# ML estimates (not calculations)

K2SrSnS4 (space group Pca21), temperature: 300 | ML-r²SCAN+rVV10 | isotopically pure average lattice thermal conductivity at room temperature (r2SCAN, BTE): 0.69 W/(m K)
MgRhF5 (space group P-1) | ML-r²SCAN (remark: without LO-TO splitting) | highest Γ-point phonon frequency: 620 cm^-1
monoclinic MgMnSi2O6 (space group C2/c), (010) surface, from the bulk band edges | ML-HSE | VBM depth below vacuum: 6.72 eV
hexagonal intermetallic Lu2Os3Al (space group P63/mmc), (10-11) surface | ML-r²SCAN | surface formation energy: 2.12 J/m2
SrCaGeS4 (space group P21/m) | ML-r²SCANh | optical dielectric constant: 4.56
ScPd3/F-terminated diamond (100) interface | ML-r²SCAN with HSE06 band edges (remark: this method failed a lab check) | Schottky barrier to the conduction band: 0.72 eV
Pb (001) in contact with LiF (001) | ML-r²SCAN+rVV10 with HSE06 band edges | Schottky barrier to the conduction band: 6.08 eV
monoclinic C6H4Cl2N2NiO (space group P2/c) | ML-r²SCAN+rVV10 | electron effective mass m*: 5.1 mₑ
tetragonal Ba9CuSi2AsP8 (space group P4) | ML-r²SCAN | r2SCAN high-frequency relative permittivity: 8.5
Pm-3n Mo3Ge(111) on Fm-3m KCl(100) | ML-r²SCAN+rVV10 (remark: this method failed a lab check) | ideal work of separation (W_sep): 0.70 J/m2
post-aragonite barium carbonate, F dopant on an O site (F_O) | ML-r²SCAN with HSE06 band edges (remark: further charges may be stable) | (1+/0) CTL above the VBM: 3.54 eV
tetragonal lanthanum bismuth nitride La4Bi2N (space group I4/mmm), neutral Bi monovacancy (V_Bi), Bi-rich limit | ML-r²SCAN | E_form: 3.81 eV